Estimates from a network trained on simulations for known or invented materials:

## junction between InxGa1−xAs (x = 0.0625) and GaAs1−xPx (x = 0.3125) on a (001) Al0.6875Ga0.3125As substrate
ML-HSE06+SOC results
remark: this method failed a lab check
conduction band step from In0.0625Ga0.9375As to GaAs0.6875P0.3125: 0.25 eV